Surrogate-model predictions

compound; method; remark; ideal work of separation (W_sep) [J m-2]
P63/mmc Ho(0001) on P6/mmm LaCu2(10-11); ML-r2SCAN+rVV10; -; 2.4
Nb(110) [Im-3m] on top of MgV2O6(10-1) [C2/m]; ML-r2SCAN+rVV10; this method failed a lab check: work of separation; 3.13